Formula	Symmetry	Case	Functional	Remark	Result
SrMgSn2As4	I-4	Sb on Sn's site	ML-r2SCAN with HSE06 band edges	further charges may be stable	trap level Et − Ev (0/−) 0.91 eV
RbCuMgF6	P-31c	-	ML-r2SCAN and HSE06	-	εs 5.46
Ni3Ga2TiO8	R-3m	(01-15) facet	ML-r²SCAN	-	E_vac − E_VBM 5.60 eV
NaLaFeAsO6	Pc	-	ML-r²SCAN	-	bulk modulus K 164 GPa
KNbO3/PbSn0.75Ti0.25O3 heterostructure, pseudomorphic on PrScO3(001)	-	-	an ML model of a dielectric-dependent hybrid + SOC	this method failed a lab check	band offset VBM(KNbO3) − VBM(PbSn0.75Ti0.25O3) -0.47 eV
C6H8MnN10O2	Aea2	-	ML-r2SCAN+U	without LO-TO splitting	highest optical phonon frequency at Γ 3411 cm⁻¹
LaScO3/KTaO3 heterostructure, pseudomorphic on GdScO3(001)	-	-	an ML model of a dielectric-dependent hybrid + SOC	this method failed a lab check	band offset CBM(KTaO3) − CBM(LaScO3) -2.60 eV
Zr3Pt3In2Sb	Imm2	(0 1 0) facet	ML-RPBE	-	DFT-RPBE adsorption energy E_ads of C 2.55 eV
MgMo4O10·4H2O	P-1	-	ML-r2SCAN+U	-	me* 6.7 m_e
KSbO3/Ba0.5Sr0.5Ti0.25Ge0.75O3 heterostructure, pseudomorphic on NdGaO3(001)	-	-	an ML model of a dielectric-dependent hybrid + SOC	this method failed a lab check	band offset VBM(KSbO3) − VBM(Ba0.5Sr0.5Ti0.25Ge0.75O3) -0.75 eV
Al0.3125Ga0.6875As0.6875Sb0.3125/Al0.0625Ga0.9375As0.4375Sb0.5625 on GaSb(110)	-	-	ML-HSE06 + SOC	this method failed a lab check	band offset CBM(Al0.0625Ga0.9375As0.4375Sb0.5625) − CBM(Al0.3125Ga0.6875As0.6875Sb0.3125) 0.01 eV
monolayer GeSe contacted by TiSe2	-	-	ML-r2SCAN+rVV10 with HSE06 band edges	this method failed a lab check	electron Schottky barrier 1.80 eV
Y16Si31P	Fmm2	(101) surface	an ML model of the study of adsorption in HSE06+D4 (starting from r2SCAN's structures)	-	nitrogen adsorption energy E_ads at the HSE06-D4 level -1.28 eV
Tl7HgRu8O28	R-3m	-	ML-r²SCAN	-	shear modulus μ 83 GPa
amorphous Hf59Y30Al11 oxide	-	-	ML-r2SCAN+rVV10	a learned potential made the glass	Young's modulus (Y) 138 GPa
Cu	Fm-3m	Pt in dilute solid solution	ML-r²SCAN	-	heat of solution ΔH_sol from the pure element -0.59 eV